* TiSnF6 in R-3: ML-r2SCAN+U vibrational free energy F_vib at T = 298 K -2 meV per atom
* BaTl2SiS6 in P1: ML-DFT (r2SCAN) vibrational free energy F_vib at T = 298 K -28 meV per atom
* trigonal Ni2Mn2Nb2O9 in P-3c1, #165: ML-r2SCAN+U vibrational free energy F_vib at T = 298 K 37 meV per atom
* Be3Al6W2Se16 in I-42m: ML-r2SCAN+rVV10 vibrational free energy F_vib at T = 298 K -5 meV per atom
* Ba2CaBr6 in P21/c: ML-r2SCAN+rVV10 vibrational free energy F_vib at T = 298 K -68 meV per atom
* orthorhombic Rb2Te in Pnma, #62: ML-r2SCAN+rVV10 vibrational free energy F_vib at T = 298 K -94 meV per atom
* rhombohedral KLi6IrO6 in R-3m, #166: ML-DFT (r2SCAN) vibrational free energy F_vib at T = 298 K 55 meV per atom
* rhombohedral Mn3AlVSe8 in R3m, #160: ML-DFT (r2SCAN) vibrational free energy F_vib at T = 298 K -30 meV per atom